monolayer ZrSe2 supported on VSe2 by ML-r2SCAN+rVV10 with HSE06 band edges (remark: this method failed a lab check) → electron barrier 0.36 eV
Al(001) on CaCO3(10−14) (calcite structure) by ML-r2SCAN+rVV10 with HSE06 band edges → electron barrier 2.90 eV
ordered CaMgGe0.5Si0.5 in P4mm, tetragonal by ML-r2SCAN → energy of formation -0.55 eV per atom
TiB2/CdSe (000-1) by ML-r2SCAN with HSE06 band edges (remark: this method failed a lab check) → electron barrier 0.03 eV
Ni11Ru11Co20Te2 in P-4m2, (110) surface by ML-r2SCAN → adsorption energy of NH3 by r2SCAN -0.98 eV
KTl3UO5(11-2) surface in Cm, monoclinic by ML-r2SCAN → surface energy 0.33 J/m²
FeAs3O9 in C2/c, Fe and As on each other's sites, charge: 0 by ML-r2SCAN → energy to exchange two nearby atoms 2.05 eV
YGa6 on c-BN(001) by ML-r2SCAN → interface energy 3.62 J/m²
GeTi(SO4)3 in P1, triclinic by ML-r2SCAN+U → mean electron mass 12.4 electron masses
SrFe2ThO6(011) surface in Cmcm, orthorhombic by ML-r2SCAN → ionization potential 5.05 eV
silicon boron aluminum oxynitride glass (B/(Si+B+Al) = 0.28, Al/(Si+B+Al) = 0.21, N/(N+O) = 0.49) by ML-r2SCAN+rVV10 (remark: a learned potential made the glass) → density 2.61 g/cm³
YCu5/3C-SiC (110) by ML-r2SCAN with HSE06 band edges (remark: this method failed a lab check) → electron barrier 0.67 eV
Sc6P2N in Fm-3m, cubic by ML-r2SCAN → resistivity at 300 K 74 μΩ cm
LiCaAlN2(011) surface in P2_1/c, monoclinic, from the bulk band edges by ML-HSE06 → ionization potential 3.64 eV
Mo3CoC2 in P2_1, monoclinic by ML-r2SCAN → bulk modulus 296 GPa
CsWMoO6F in P1 by ML-r2SCAN+rVV10 → estimated band gap 2.98 eV
monolayer α-In2Se3 (octahedral In down) on Au(100) by ML-r2SCAN+rVV10 with HSE06 band edges (remark: this method failed a lab check) → electron barrier -0.44 eV
YMgBePN4 in I-4 by ML-r2SCAN → energy of formation -1.27 eV per atom
Rb4Mg3Ag2O6 in I4/mmm, tetragonal, Mg self-interstitial by ML-HSE06 (remark: further charges may be stable) → transition level above valence band (+1/0) 2.71 eV
Li2NaBP2 in R-3 by ML-r2SCAN and r2SCAN+rVV10 → static permittivity 9.6
cubic Pd13Te3 (100) on top of cubic AlP (100) by ML-r2SCAN+rVV10 with HSE06 band edges (remark: this method failed a lab check) → electron barrier 0.95 eV
amorphous Hf38Ta37Al25 oxide by ML-r2SCAN (remark: a learned potential made the glass) → static dielectric constant 16.0
monolayer SnS2 supported on Ta (110) by ML-r2SCAN+rVV10 → unrelaxed work of separation 8.39 J/m²
Ni2C2Te in C2/c by ML-r2SCAN → shear modulus 30.6 GPa